Rough figures, taken from calculations and perturbed at random

ferroelectric orthorhombic hafnium(IV) oxide, tantalum-for-hafnium substitution neighboring a nitrogen-for-oxygen substitution by approximate DFT-HSE06 (remark: some electrons of N_O–Ta_Hf(-6) may be the host's own; N_O–Ta_Hf(-6) may not be converged; some electrons of N_O–Ta_Hf(-8) may be the host's own; N_O–Ta_Hf(-8) may not be converged) => (-8/-6) level relative to the valence band maximum 6.17 eV
4H-carborundum (P6₃mc, hexagonal), oxygen at an interstitial site neighboring an aluminum-for-silicon substitution by approximate DFT-HSE06 => (-3/-1) level relative to the valence band maximum 3.31 eV